1. MgAl₂GeP₄ (I4̄): ML-r2SCAN+rVV10 bulk elastic modulus 83 GPa
2. junction between Ge₀.₂₅Si₀.₇₅ and Ge₀.₇₅Si₀.₂₅ on Ge(001): ML-HSE06 + SOC (remark: this method failed a lab check) band offset CBM(Si₀.₂₅Ge₀.₇₅) − CBM(Si₀.₇₅Ge₀.₂₅) 0.50 eV
3. Rb₂NaP₂ (Immm): ML-r2SCAN meta-GGA predicted energy band gap 0.00 eV
4. LaSn₃/SiGe(110) stack: ML-r2SCAN meta-GGA interface energy per unit area 0.49 J m-2
5. amorphous Ga50Hf30Al20 oxide: ML-r2SCAN+rVV10 (remark: a learned potential made the glass) dens. 6.31 g/cm³
6. RbCa₂IO₆ (Pnnm): ML-r2SCAN meta-GGA valence-band hole effective mass 6.8 mₑ
7. junction between LaGaO₃ and Bi₀.₅La₀.₅GaO₃ on SrTiO₃(001): an ML model of a dielectric-dependent hybrid + SOC (remark: this method failed a lab check) band offset CBM(La₀.₅Bi₀.₅GaO₃) − CBM(LaGaO₃) -0.85 eV
8. RuAl on InAs(001): ML-r2SCAN meta-GGA interface energy per unit area 0.99 J m-2
9. AlMgSiOx glass (Al:Mg:Si = 46:41:13): an ML model of a learned potential dens. 2.79 g/cm³
10. junction between Ge₀.₂₅Si₀.₇₅ and Ag on Si₀.₀₃₁₂₅Ge₀.₉₆₈₇₅(001): ML-HSE06 + SOC (remark: this method failed a lab check) band offset VBM(Si₀.₇₅Ge₀.₂₅) − VBM(Ag) 0.27 eV
11. ZrMo₂(100)/B(101̄1) interface: ML-r2SCAN+rVV10 with HSE06 band edges (remark: this method failed a lab check) φBn 1.18 eV
12. ZrTa₂C₅O₁₆ (P1): ML-HSE06 hybrid DFT predicted energy band gap 4.20 eV
13. amorphous In29Hf10Se37Te24: ML-r2SCAN meta-GGA (remark: a learned potential made the glass) static relative permittivity 19.9
14. Ba4Sm4Ga3AlO16 (Cm): ML-r2SCAN, over all directions electron effective mass 0.76 mₑ
15. La2SiTe3 (Cmc21): ML-HSE06, on the structure from r2SCAN optical dielectric constant ε∞ calculated with HSE06 10.3
16. Ir(100)/ZrSe₂ monolayer junction: ML-r2SCAN+rVV10 unrelaxed work of separation W_sep 1.80 J m-2
17. I41/a ZrGeO4(112) on F-43m InSb(110): ML-r2SCAN+rVV10 with HSE06 band edges band offset VBM(ZrGeO₄) − VBM(InSb) -3.47 eV
18. Cs₂YNi₄Ga₃ (P4̄m2): ML-r2SCAN meta-GGA predicted energy band gap 0.00 eV
19. VRh₃/6H-SiC(0001) stack: ML-r2SCAN with HSE06 band edges (remark: this method failed a lab check) φBn 1.55 eV
20. La₅CoIn (P4/mmm): ML-r2SCAN meta-GGA intraband plasma frequency 2.73 eV
21. MgMn₃Ir₄O₈ (I4₁/acd): ML-r2SCAN meta-GGA low-frequency dielectric constant 16.1
22. Al₄NiRh (Cmmm): ML-r2SCAN meta-GGA predicted energy band gap 0.00 eV
23. PdGeSe (Pca2₁): ML-r2SCAN meta-GGA valence-band hole effective mass 0.40 mₑ
24. junction between Ga₀.₅₆₂₅In₀.₄₃₇₅P and In₀.₀₆₂₅Ga₀.₉₃₇₅As₀.₄₃₇₅P₀.₅₆₂₅ on Si₀.₅₆₂₅Ge₀.₄₃₇₅(001): ML-HSE06 + SOC (remark: this method failed a lab check) band offset VBM(In₀.₄₃₇₅Ga₀.₅₆₂₅P) − VBM(In₀.₀₆₂₅Ga₀.₉₃₇₅As₀.₄₃₇₅P₀.₅₆₂₅) -0.18 eV